Estimates for ideal, clean interfaces

| Formula | Method | Remark | Interface separation energy [J/m2] |
|---|---|---|---|
| P4/mmm TiAl(101)/I-43d Cu$_{15}$Si$_{4}$(110) | estimated r²SCAN+rVV10 | - | 3.3 |
| P4/mmm NbIr(100)/P-6m2 TaN(11-20) | estimated r²SCAN+rVV10 | - | 5 |
| P2$_{1}$/c Co$_{2}$Al$_{9}$(101)/Pn-3m Cu$_{2}$O(111) | estimated r²SCAN+rVV10 | this method failed a lab check: work of separation | 2.3 |
| P3121 BaZnO2(01-12) on Fdd2 Sr3As4(110) | estimated r²SCAN+rVV10 | - | 1.2 |
| Pnma Ni$_{2}$Ge(100)/Pm-3m HoHg(100) | estimated r²SCAN+rVV10 | - | 3.5 |
| Pm-3m PrHg(110)/Pnma NdGaO$_{3}$(110) | estimated r²SCAN+rVV10 | this method failed a lab check: work of separation | 1.8 |
| I4/mcm Ta2Si(211) on R-3m PtTe(0001) | estimated r²SCAN+rVV10 | - | 1.7 |
| I-42m Zr$_{3}$GeO$_{8}$(101)/C2/m As$_{2}$Te$_{3}$(100) | estimated r²SCAN+rVV10 | - | 0.3 |
| Pm-3n V$_{3}$Si(110)/Fm-3m CsH(100) | estimated r²SCAN+rVV10 | this method failed a lab check: work of separation | 1 |
| I4/m Nb$_{4}$N$_{5}$(100)/Pnma Pt$_{2}$Ge$_{3}$(100) | estimated r²SCAN+rVV10 | - | 2 |
| Fm-3m ZrO2(111) on Fddd Ag2SeO4(001) | estimated r²SCAN+rVV10 | - | 0.9 |
| P4$_{2}$/mnm IrO$_{2}$(110)/P4/nmm PbClF(001) | estimated r²SCAN+rVV10 | this method failed a lab check: work of separation | 0.8 |